Estimates for ideal, clean interfaces

crystal  theory  remark  result
zircon-type HfSiO₄(100)/tetragonal GeO₂(100) stack  ML-predicted r2SCAN+rVV10  -  work per unit area to separate the interface into two free surfaces 0.3 J/m2
Mg(0001) on WO2(111) (tugarinovite structure)  ML-predicted r2SCAN+rVV10  this method has passed no lab check, and failed one on pairs that react  reversible work per unit area to separate the interface into two free surfaces 1.5 J/m2